# Predictions of a model fitted to DFT for real and hypothetical materials (not simulated directly)

compound, symmetry, system, theory, result
RuO2(100) on top of SmRh(110), -, -, ML-r2SCAN+rVV10, contact potential 2.44 eV
rhombohedral Ag5LuBa2S6, R32, -, ML-r2SCAN+rVV10, transverse sound speed 1.80 km/s
MoSi2(001) on top of CuScO2(11-20), -, -, ML-r2SCAN+rVV10, interface dipole 1.72 eV
tetragonal Hg3Pd2, I4/mmm, -, ML-r2SCAN+rVV10, resistivity times mean free path along best axis 11.3 ×10⁻¹⁶ Ω m²
Cs2HfThMgTe12, C2, -, ML-r2SCAN+rVV10, density 5.52 g/cm³
cubic InPdCuAl, F-43m, -, ML-DFT (r2SCAN), interband ε2 (1 eV) 2.60
PdCu3(100) on top of Fe4N(111), -, -, ML-r2SCAN+rVV10, contact potential -0.08 eV
hexagonal GaMoZr, P-62m, -, ML-DFT (r2SCAN), elastic constant (C12) 123 GPa
monoclinic ZnRuPdF6, C2/c, -, ML-DFT (r2SCAN), elastic constant (C66) 26.9 GPa
monoclinic RhNiRb2F8, P2/m, for T = 300 K, ML-r2SCAN+U, isochoric heat capacity 2.24 MJ/(m³ K)
tetragonal Ir3LuSi7, P42/mmc, -, ML-DFT (r2SCAN), interband ε2 (5 eV) 15.3
hexagonal V3Mg5O12Cl, P63/m, -, ML-DFT (r2SCAN), electron density of states mass 19.2 m_e
Hf2CdC, P63/mmc, -, ML-DFT (r2SCAN), elastic constant (C11) 279 GPa
orthorhombic Ga6Y8La20Ba3, Cmm2, -, ML-DFT (r2SCAN), absorption of a small sphere in water (700 to 1350 nm) 4.38 μm²/μm³
triclinic C16H12Cl2CoP8, P-1, -, ML-r2SCAN+rVV10 and HSE06, strongest infrared line 1139 cm-1
hexagonal PdFe3Sb4, P63/mmc, -, ML-DFT (r2SCAN), interband ε2 (1 eV) 40.7